Machine-learning estimates, not calculations

| formula | method | remark | result |
|---|---|---|---|
| tetragonal TiH2(101) deposited on tetragonal Zr2Ni(110) | estimated r2SCAN+rVV10 | - | work per unit area to separate the interface into two free surfaces 2.65 J/m² |
| cubic VN(100) deposited on hcp Lu(0001) | estimated r2SCAN+rVV10 | - | work per unit area to separate the interface into two free surfaces 3.15 J/m² |
| orthorhombic Nb2C(201) deposited on 413 MAX phase AlTi4N3(0001) | estimated r2SCAN+rVV10 | - | work per unit area to separate the interface into two free surfaces 4.63 J/m² |
| Pm-3m FeNi3(100) on C2/m As2Te3(201) | estimated r2SCAN+rVV10 | this method failed a lab check: work of separation | work per unit area to separate the interface into two free surfaces 2.55 J/m² |
| Pd(111) on Mg-ended KMgF3(001) (cubic perovskite structure) | estimated r2SCAN+rVV10 | this method failed a lab check: a work of adhesion's change between two substrates | reversible work per unit area to separate the interface into two free surfaces 0.62 J/m² |
| P63/mmc Mg(10-11) on Fd-3m PrMg2(100) | estimated r2SCAN+rVV10 | - | work per unit area to separate the interface into two free surfaces 1.63 J/m² |
| Pm-3m TmAu(100) on Pnma Ca2Si(011) | estimated r2SCAN+rVV10 | this method failed a lab check: work of separation | work per unit area to separate the interface into two free surfaces 1.81 J/m² |
| P4/nmm ZrS(001) on I4mm BaSrTi2O6(110) [perovskite (100)] | estimated r2SCAN+rVV10 | this method failed a lab check: work of separation | work per unit area to separate the interface into two free surfaces 0.77 J/m² |
| rhombohedral Sr2NI(0001) deposited on orthorhombic Ba2ZnAs2(010) | estimated r2SCAN+rVV10 | - | work per unit area to separate the interface into two free surfaces 0.31 J/m² |
| CaCu5-type YCo5(10-10) deposited on cubic Pd3Sn(111) | estimated r2SCAN+rVV10 | - | work per unit area to separate the interface into two free surfaces 3.04 J/m² |
| rhombohedral YI3(0001) deposited on cubic Ar(111) | estimated r2SCAN+rVV10 | - | work per unit area to separate the interface into two free surfaces 0.13 J/m² |
| cubic LaH2(110) deposited on rock-salt HgPo(100) | estimated r2SCAN+rVV10 | - | work per unit area to separate the interface into two free surfaces 1.98 J/m² |